{"formula": "RuGdCa2O6", "sg": "Pbcn", "xc": "ML-DFT-r2SCAN", "low-frequency dielectric constant": 24.7}